Estimates from a network trained on simulations for possibly hypothetical materials (not first-principles results):

We ran ML-r²SCAN+rVV10 on Fm-3m Al(110) on I41/a BaMoO4(001) (remark: this method failed a lab check) and found that its work of separation is 0.85 J/m².
We ran ML-r²SCAN+rVV10 on Sc3AlSe6 in Cmc21 and found that its hole mass is 0.70 m_e.
We ran ML-r2SCAN meta-GGA on non-crystalline Zr17.2Hf14.4Ge3.5O54.5N10.4 (remark: a learned potential made the glass) and found that its static dielectric constant is 22.2.
When Mo on the Ni site in NiMoO4 in C2/m, No. 12 is calculated with ML-r²SCAN with HSE06 band edges (remark: further charges may be stable), the transition level above valence band (0/-1) is 3.78 eV.
When crystalline NbZrC2 on a ZrO2 substrate, with 7 interfacial O atoms per nm² is calculated with ML-r2SCAN meta-GGA (remark: a learned potential made the glass; this method failed a lab check), the effective work function is 3.71 eV.
When the CrSiTe3 bilayer is calculated with ML-r²SCAN+rVV10 (remark: this method failed a lab check), the work of separation is 0.274 J/m².
We ran ML-r²SCAN+rVV10 on anatase-type TiO2 (101) with a Cu (111) overlayer (remark: this method failed a lab check) and found that its work of separation is 0.79 J/m².
We ran ML-HSE06 hybrid DFT on Ga5GeSb3Te in P1, No. 1 and found that its predicted band gap is 0.93 eV.
We ran ML-HSE06 hybrid DFT on a Pr substitutional on Sr in Sr3WO6 in R-3, No. 148 (remark: further charges may be stable; 4f levels left out) and found that its transition level above valence band (+1/0) is 3.89 eV.
When SnO2 (110) with an In (101) overlayer is calculated with ML-r²SCAN+rVV10 with HSE06 band edges, the electron barrier is -0.49 eV.
We ran ML-r2SCAN meta-GGA on the Ga–Ta exchange defect in Ta3Ga in Pm-3n, No. 223 (charge: 0) and found that its energy to exchange two nearby atoms is 0.04 eV.
When the (30-31) surface of Fe2AlC in P63/mmc is calculated with ML-r2SCAN meta-GGA, the work function is 4.41 eV.
We ran ML-r2SCAN meta-GGA on CsYTe3O8 in R-3, No. 148 and found that its shear modulus is 18.8 GPa.
When the KNbO3/BaSnO3 heterojunction on LaSc0.25In0.75O3(001) is calculated with an ML model of a dielectric-dependent hybrid + SOC (remark: this method failed a lab check), the hole barrier from the first layer into the second is 0.63 eV.
When C6H9KO8 in P2_1, No. 4 is calculated with ML-r²SCAN+rVV10, the bulk modulus is 24.5 GPa.
We ran ML-HSE06 + SOC on the InxGa1−xN (x = 0.1875)/CdxZn1−xO (x = 0.0625) heterojunction on GaN(0001) (remark: this method failed a lab check) and found that its electron barrier from the first layer into the second is 0.00 eV.